Learned estimates of DFT results (not calculations).

crystal; space group; case; functional; remark; result
Ga₂InAsO₃; P1, No. 1; -; ML-GW (G0W0@r2SCAN); -; estimated band gap 1.57 eV
amorphous Mg50Ti50 oxide; -; -; ML-r2SCAN+rVV10; a learned potential made the glass; density 3.59 g/cm³
copper bismuth phosphide (CuBiP₁₄); Pnma, No. 62; -; ML-r2SCAN; -; energy of formation -0.03 eV per atom
monoclinic TaSe₃(101̄)/orthorhombic AlGaN₂(010) [wurtzite (10-10)] stack; -; -; ML-r2SCAN+rVV10; this method failed a lab check; work of separation 0.45 J/m²
Ag(111)/MgWO₄(1̄11) (wolframite type); -; -; ML-r2SCAN+rVV10; this method failed a lab check; work of separation 0.55 J/m²
cubic ZnSe(110) covered by cubic Nb(111); -; -; ML-r2SCAN+rVV10 with HSE06 band edges; this method failed a lab check; electron barrier 0.66 eV
thallium yttrium scandium sulfide (Tl₃Y₂ScS₆); P4/nmm, No. 129; Tl self-interstitial, under the most favorable growth conditions for the defect; ML-r2SCAN+rVV10 with HSE06 band edges; further charges may be stable; formation energy with Fermi level in mid gap 1.67 eV
LaBS3; Pna21; -; ML-r2SCAN; -; mean electron mass 4.1 electron masses
amorphous Ge62Ga22Sn16 oxide; -; -; ML-r2SCAN+rVV10; a learned potential made the glass; formation energy -1.74 eV/atom
barium molybdenum oxide (BaMoO₃); Pm3̄m, No. 221; (100) slab; ML-r2SCAN; -; adsorption energy of H by r2SCAN -0.41 eV
yttrium arsenate; I4₁/amd, No. 141; N atom occupying an O lattice site, under the most favorable growth conditions for the defect; ML-r2SCAN with HSE06 band edges; further charges may be stable; formation energy with Fermi level in mid gap 3.35 eV
lead magnesium iron telluride (PbMg₁₂Fe₃Te₁₆); I4̄3m, No. 217; -; ML-r2SCAN; -; electronic permittivity by r2SCAN 6.10
manganese nickel ruthenium oxide (MnNiRuO₆); P312, No. 149; -; ML-HSE06; -; estimated band gap 0.43 eV
lithium lanthanum plutonium sulfide (Li₃La₃PuS₈); R3̄m, No. 166; -; ML-r2SCAN; -; energy of formation -2.03 eV per atom
Sr₃Co₂O₄Cl₂; I4/mmm, No. 139; -; ML-r2SCAN+U and HSE06; -; static permittivity 11.8
amorphous (Al₂O₃)₀.₄₂(PbO)₀.₄₇₃(La₂O₃)₀.₁₀₇; -; -; ML-r2SCAN; a learned potential made the glass; static dielectric constant 14.6
barium hydride iodide; P4/nmm, No. 129; -; ML-r2SCAN and r2SCAN+rVV10; -; static permittivity 8.9
TeVO₅; C2/c, No. 15; Te–V antisite pair, charge: 0; ML-r2SCAN; -; energy to exchange two nearby atoms 1.59 eV
YZrGa₂SiN; Cmcm, No. 63; neutral N-site vacancy, N-rich limit; ML-r2SCAN; -; defect formation energy 3.04 eV
V₃Ni₄Pt₂ intermetallic; P2₁/m, No. 11; neutral Ni-site vacancy, Ni-rich limit; ML-r2SCAN; -; defect formation energy 1.72 eV
Mg₃ZnSb₄Ir(010) slab; P1, No. 1; -; ML-r2SCAN; -; surface energy 0.54 J/m²
La2ZnPtO6; P21/c; Eu on La's site; ML-r2SCAN with HSE06 band edges; further charges may be stable; transition level above valence band (0/-1) 2.45 eV
SrTiO3/PbSnO3 on BaZr0.75Sn0.25O3(001); -; -; an ML model of a dielectric-dependent hybrid with spin–orbit coupling; this method failed a lab check; electron barrier from the first layer into the second -0.03 eV
strontium tantalum vanadium oxide (SrTa₂V₂O₁₁); Cc, No. 9; Sr on the vanadium site, under the most favorable growth conditions for the defect; ML-r2SCAN with HSE06 band edges; further charges may be stable; formation energy with Fermi level in mid gap 4.80 eV
CaₓPb₁₋ₓHfO₃ (x = 0.5)/KNbO₃ interface (substrate: KNbO₃(001)); -; -; an ML model of a dielectric-dependent hybrid with spin–orbit coupling; this method failed a lab check; electron barrier from the first layer into the second -2.40 eV
RhSn on a ZnTe(001) substrate; -; -; ML-r2SCAN with HSE06 band edges; this method failed a lab check; electron barrier 1.30 eV
1L Bi₂Te₃ on a TaSe₂ electrode; -; -; ML-r2SCAN+rVV10; -; unrelaxed work of separation 0.27 J/m²
Cs₆In₂₀Si₁₇Ni; P6₃/mmc, No. 194; -; ML-r2SCAN; -; energy of formation -0.06 eV per atom
YTaNi₂Sn₂ intermetallic; Pmn2₁, No. 31; -; ML-r2SCAN; -; shear modulus 73 GPa
strontium molybdenum oxide (Sr₃MoO₆); P2₁/c, No. 14; -; ML-r2SCAN+U; -; static permittivity 25.5
Pnma LaYO3(100) on I-42d CuGaS2(101); -; -; ML-r2SCAN+rVV10; this method failed a lab check; work of separation 1.14 J/m²
arsenic; R3̄m, No. 166; dilute solid solution of iron; ML-r2SCAN+rVV10; -; heat of solution from its element 1.23 eV